Surrogate-model predictions

- CdTe, diffusing Co interstitials in charge state +1, zinc-blende: ML-r2SCAN diffusion barrier 0.49 eV
- silicon, nearest-neighbor pair of a chlorine atom at an interstitial site and a beryllium atom at an interstitial site: ML-estimated HSE06 binding energy associated with Be_i(0) + Cl_i(0) → Be_i–Cl_i(0) 1.14 eV
- rutile GeO2 [P42/mnm], C_i-O_i pair: surrogate HSE06 (remark: shallow levels aren't counted) CBM-referenced depth of ε(0/-1) 0.32 eV
- HfO2 [Pca21], interstitial Cr as a nearest neighbour of Be occupying one Hf site: ML-HSE06 (remark: shallow levels aren't counted) 0/-1 level, VBM-referenced 3.67 eV
- InGaZnO4 [P2/m], W-on-Ga substitution as a nearest neighbour of the La_In substitutional defect, an ordered alloy: surrogate HSE06 equilibrium binding energy at the valence band's top -0.04 eV
- HfZrO4 [Pc], substitutional Cd on the Hf sublattice paired with a F_O substitution, an ordered alloy: ML-predicted HSE06 binding energy (positive if they attract) (Fermi level at the host's own trapped hole's level) 0.27 eV
- TiO2 [P42/mnm], interstitial Ta atoms in the +3 charge state, rutile: ML-predicted r2SCAN migration energy 1.74 eV
- rhombohedral LaAlO3, complex of a single Sb atom replacing Al and a single Ga atom replacing Al at nearest-neighbour separation: ML-estimated HSE06 binding energy for Ga_Al(0) + Sb_Al(0) → Ga_Al–Sb_Al(0) 0.09 eV
- tetragonal ZrO2, Zr-site Re with an adjacent Zr vacancy, q = -1: ML-predicted HSE06 rate-limiting migration barrier 3.49 eV
- zinc-blende GaSb, Ar in interstitial configuration in charge state 0: estimated r2SCAN migration barrier 0.98 eV
- β-Si3N4, 1NN complex of Sn occupying one Si site with substitutional Re on the Si site: ML-HSE06 charge-conserving binding energy for Re_Si(0) + Sn_Si(0) → Re_Si–Sn_Si(0) 0.15 eV
- sinoite (Si2N2O), vacancy of O next to interstitial Cu: ML-predicted HSE06 binding energy (positive if they attract) (v_O(0) + Cu_i(0) → v_O–Cu_i(0)) 2.22 eV
- zinc-blende GaP, 0 state of vacancy-mediated Te_P (V_P partner): surrogate HSE06 activation energy for migration 3.13 eV
- wurtzite ZnO, Te_O-V_Zn pair: estimated HSE06 (remark: shallow levels aren't counted) transition level above valence band (+2/+1) 1 eV
- α-quartz SiO2 [P3221], Ba_Si substitution next to the Si vacancy: surrogate HSE06 (remark: shallow levels aren't counted) energy of the -1/-2 transition below the conduction band bottom 4.2 eV
- 4H-SiC [P63mc], Be_C-O_i pair: estimated HSE06 (remark: shallow levels aren't counted) transition level above valence band (0/-1) 1.92 eV